Predictions of a model fitted to DFT for real and hypothetical materials (not first-principles results):

## Ti2ZrCaO7 (011) surface [P-1, #2]
ML-r²SCAN results
ionisation energy: 7.0 eV

## Zn2HgSi3P6 (30-2) surface [C2, #5]
ML-r²SCAN results
ionisation energy: 5.6 eV

## Gd2MoO6 [I41/acd], (112) surface
ML-r²SCAN results
ionisation energy: 6.3 eV

## CaHf4N6 [P2/m], (001) surface
ML-r²SCAN results
ionisation energy: 1.8 eV

## In2B3Sb3As2 (100) surface [Imm2, #44]
ML-r2SCAN+rVV10 results
ionisation energy: 4.9 eV

## MoTlO4 (0001) surface [P-3m1, #164]
ML-r2SCAN+rVV10 results
ionisation energy: 7.2 eV

## ordered Zn0.5Cd0.5Se (112) surface [P-4m2, #115]
ML-r2SCAN+rVV10 results
ionisation energy: 5.9 eV

## TiO2 (110) surface [P42/mnm, #136]
ML-r²SCAN results
ionisation energy: 7.7 eV